Properties predicted by machine learning for materials that may not exist

- Sr2ZnSnO5 (space group No. 36): ML-r2SCAN εs 14.2
- SrZn2O2 (space group No. 141): ML-r2SCAN εs 15.4